# Properties predicted by machine learning

compound & space group & theory & ΔHf [eV atom⁻¹] \\
\hline
Ga1 Hf3 Mn2 & Cmmm & ML-r2SCAN & -0.20 \\
Al4Ru5Bi2 & P2/m & ML-r2SCAN & -0.34 \\
Al4 Ga3 Ge1 Sr2 & P-4m2 & ML-r2SCAN & -0.36 \\
Ag2 As1 K1 O3 & P-1 & ML-HSE06 & -0.96 \\
NaReN2 & P21/m & ML-r2SCAN & -0.31 \\
Cl18 Cu2 Re1 Si3 Sr12 & P1 & ML-r²SCAN+rVV10 & -2.15 \\
Mn12 Rb1 Sb2 Si10 & P4/mmm & ML-r2SCAN & -0.22 \\
C22H16O & P-1 & ML-r²SCAN+rVV10 & -0.01 \\